{"compound": "1L PdSe2 in contact with NbN(100)", "method": "ML-r²SCAN+rVV10 with HSE06 band edges", "remark": "this method failed a lab check", "φBn [eV]": 0.85}